- orthorhombic Gd1 Lu7 O11(010) slab in Pnma, from the bulk band edges: ML-HSE06 hybrid DFT ionization potential 3.02 eV
- rhombohedral Mg1 Mn1 O6 Zr2(10-11) slab in R3, from the bulk band edges: ML-HSE06 hybrid DFT ionization potential 5.94 eV
- orthorhombic Ni1 Np2 O6 Rh1(001) slab in Cmcm, from the bulk band edges: ML-HSE06 hybrid DFT ionization potential 5.14 eV
- hexagonal Ca1 Ni4 O8(10-11) slab in P6_3/mmc, from the bulk band edges: ML-HSE06 hybrid DFT ionization potential 6.81 eV
- FeBaF5 in Immm, (010) surface, from the bulk band edges: ML-r²SCAN+U ionization potential 8.32 eV
- orthorhombic Ag1 In1 Se1 Te1(121) slab in I2_12_12_1, from the bulk band edges: ML-r²SCAN+rVV10 ionization potential 5.41 eV
- orthorhombic In2 Li5 P6(010) slab in Pbam, from the bulk band edges: ML-HSE06 hybrid DFT ionization potential 4.04 eV
- tetragonal Ag1 Cd1 In1 S3(102) slab in I-42d, from the bulk band edges: ML-r²SCAN+rVV10 ionization potential 5.94 eV
- tetragonal Cd3 Mg2 S4 Te1(001) slab in I-4m2, from the bulk band edges: ML-HSE06 hybrid DFT ionization potential 6.18 eV
- monoclinic O2 Ti1(010) slab in C2/m, from the bulk band edges: ML-r2SCAN meta-GGA ionization potential 7.58 eV
- monoclinic B4 La1 O12 Y3(11-1) slab in C2/c, from the bulk band edges: ML-r2SCAN meta-GGA ionization potential 6.62 eV
- rhombohedral Ac2 Co1 Fe1 Mo6 O21(02-21) slab in R-3, from the bulk band edges: ML-HSE06 hybrid DFT ionization potential 6.31 eV
- SrAl2O(BO3)2 in R-3c, (11-26) surface, from the bulk band edges: ML-HSE06 hybrid DFT ionization potential 8.09 eV
- CdSiAs2 in I-42d, (211) surface, from the bulk band edges: ML-HSE06 hybrid DFT ionization potential 5.28 eV
- rhombohedral Ga2 S3(11-26) slab in R3m, from the bulk band edges: ML-HSE06 hybrid DFT ionization potential 6.70 eV
- IrSeCl in P3m1, (10-12) surface, from the bulk band edges: ML-r²SCAN+rVV10 ionization potential 5.96 eV